Values estimated by a neural network for real and hypothetical materials (not first-principles results):

| formula | space group | method | result |
|---|---|---|---|
| Co6 Ge2 S3 Sn1 | C2/m, #12 | ML-r2SCAN | hyperbolic bandwidth 0.000 eV |
| Rh5 Ta2 Ti1 | Pbam, #55 | ML-r2SCAN | reflectance (λ = 450 nm) 54.0 % |